Estimates, from a fitted model

# ML-estimated static dielectric constant; ML-estimated thermal conductivity [W m⁻¹ K⁻¹]
K3Bi2Br9: 13.1 0.33
Y2Te3: 16.8 1.7
K3InSi2S7: 8.4 0.9
FeCsAs3H5O12: 7.3 1.9
Ba2Tb0.9Lu0.1NbCe0.018O6.04: 41.1 2.4
RbZnPO4: 6.4 1.7
monoclinic C2CoH9I2NO4 (P21, no. 4): 4.81 1.3
Zn2InSbO6: 12.6 6.5